A machine-learned model estimated all of the following values to approximate the stated functional; they are not calculations or measurements. Some random noise has been added.

According to estimated HSE06, the binding energy (cost of moving the two defects far apart, all species neutral) for 4H-SiC with the Be-on-Si substitution sitting right next to Mg occupying one Si site equals about 0.47 eV.
When the complex formed when the B_i defect joins the vacancy-dopant cluster Sb2V in Si (Fd-3m) is treated with estimated HSE06, the interstitial detachment energy (cost of moving the added interstitial far from the cluster, all species neutral) is 6.1 eV.
The estimated r2SCAN prediction for the film-substrate work of separation (including relaxation, with the impurity remaining on the surface where it is more stable) of a film of Be(0001) on KBr(110) (rock salt structure) with O at a dose of 7.7e14 cm^-2 at the interface (remark: not checked against measurements) is 0.22 J/m2.
With estimated r2SCAN+rVV10, the relaxed interfacial work of separation for Mg(0001)/MgO(001) (rock salt structure) with 8.3 Cl atoms per square nanometre between film and substrate (remark: this method failed a lab check: a work of adhesion's change between two substrates) is 0.6 J/m².
Density functional theory with estimated HSE06 puts the neutral-pair binding energy (positive when the pair is more stable than its separate neutral parts) for interstitial Mn next to an extra Zr atom between lattice sites in SiGe (F-43m) at 1.2 eV.
Property: interface segregation energy (lowest-energy interface site minus semiconductor bulk site); system: a single Ta interstitial at the Si(111) face beneath a layer of Sn (remark: an idealized interface); estimated r2SCAN value: about -1.7 eV.
For the vacancy-centred BiV cluster in germanium with Nb at an interstitial site attached, we find the estimated HSE06 trap binding energy (last interstitial only, all species neutral, positive if trapped) to be 2.3 eV.
Q: What is the estimated r2SCAN segregation energy for one Cl atom in an interstitial position at the Si(001) face beneath a layer of RhSn2 (remark: an idealized interface)? A: about -3.5 eV.
When a film of Pd(001) on tugarinovite-type MoO2(100) with an amount of S equivalent to 0.20 ML at the interface (remark: not checked against measurements) is treated with estimated r2SCAN, the film-substrate work of separation (including relaxation, with the impurity remaining on the surface where it is more stable) is 0.85 J/m².
Result for Ag at an interstitial site bound to the vacancy-dopant cluster AsV in silicon (remark: all defects neutral), estimated HSE06 level, interstitial trapping energy: 4.3 eV.
The pairwise binding energy for H substituting for Si and one Cr atom in an interstitial position side by side in SiGe, ordered as zinc blende (the real alloy is random) (remark: all defects neutral), according to estimated HSE06, is 2.2 eV.
